ML estimates for known or invented materials (not calculations):

Crystal	Space group	System	Functional	Remark	Result
LiCu4Zn	P-1	neutral Zn vacancy (V_Zn), Zn-rich	ML-DFT-r2SCAN	-	defect formation energy 1.31 eV
amorphous Si-Al-Ti-O-N (cation ratio Si:Al:Ti = 46:43:11, N/(N+O) = 0.28)	-	-	ML-DFT-HSE06	a learned potential made the glass	estimated gap with tail states 3.30 eV
Nd3Mn8V6N15 (0001) surface	P-31m	-	ML-DFT-r2SCAN	-	work function φ 3.24 eV
Ca0.5Pb0.5HfO3/silver niobate interface, (001) orientation, at the in-plane lattice constant of CaTiO3	-	-	an ML model of a dielectric-dependent hybrid + spin-orbit coupling	this method failed a lab check	valence-band edge of Ca0.5Pb0.5HfO3 above that of AgNbO3 0.27 eV
K4CdCl6	R-3c	-	ML-r²SCAN+rVV10	-	hole effective mass 8.8 m₀
La12Nb31VIn16Si6B	P1	-	ML-DFT-r2SCAN	-	K0 97 GPa
zinc-blende MgTe	-	Cu-on-Mg substitution (Cu_Mg)	ML-DFT-HSE06	further charges may be stable	(0/-1) defect level above the top of the valence band 0.88 eV
CeBa(BO3)2 (10-14) surface	R-3	-	ML-r²SCAN+U	-	surface energy 0.62 J/m²
YScO3	Ibca	Mg-on-Sc substitution (Mg_Sc), in the growth that favours it most	ML-r²SCAN with HSE06 band edges	further charges may be stable	formation energy (EF = Eg/2) -0.04 eV
Na2AuP	Cmcm	-	ML-DFT-r2SCAN	-	ε(0) 20.1
KErCdTe3	Cmcm	antisite Cd on the K sublattice (Cd_K)	ML-r²SCAN+rVV10 with HSE06 band edges	further charges may be stable; 4f levels left out	(0/-1) defect level above the top of the valence band 0.91 eV
MgLa2Zn2	P4/mbm	-	ML-DFT-r2SCAN	-	formation energy per atom -0.28 eV atom⁻¹